formula; space group; system; theory; result
KCa12Si4O18(SO4)2F; R-3m; at 300 K; ML-r2SCAN; median MFP of heat-carrying phonons 12.8 nm
Sr6GdCr2BiO20; Pmn21; -; ML-r2SCAN shifted to the HSE06 gap; optical constant n at 589 nm 2.05
interface of InGaP (37.5% In) with GaPSb (37.5% Sb), strained to AlAs0.8125P0.1875 (001); -; -; ML-HSE06+SOC; estimated Eg(In0.375Ga0.625P) 2.03 eV
Ba2GaTaO6; I4/mmm; -; ML-r2SCAN+U shifted to the HSE06 gap; refractive index n in the crystallographic c direction at λ = 589 nm 2.10
SnB2S4; P2_1/c; -; ML-r2SCAN; C33 85 GPa
NaCd3; Fm-3m; -; ML-r2SCAN+rVV10; real relative permittivity (n² − k²) at 633 nm -24.4
La3Ni3Sb2Se6; C2/m; -; ML-r2SCAN; atomization energy per atom 4.54 eV atom⁻¹
B4Sb3As; I-42m; -; ML-r2SCAN+rVV10 and r2SCAN; largest thickness-shear coupling k² 0.3 %
K3RbTi4F20; C2/c; -; ML-r2SCAN; estimated Eg (direct) 4.86 eV
KUS3; I4/mcm; -; ML-r2SCAN+rVV10 and r2SCAN; hole Fröhlich parameter αh 1.78
FeSn3PdRh; C2/m; -; ML-r2SCAN; density of states at the Fermi level 0.427 per eV per atom
Sr2Ce2TcSbRh3; R-3m; -; ML-r2SCAN; unscreened intraband plasma energy 1.94 eV